CuBSe2 (103) [I-42d] contacted by Cu (110) [Fm-3m] was studied in ML-r2SCAN+rVV10 with HSE06 band edges (remark: this method failed a lab check), where its n-SBH equals 1.59 eV.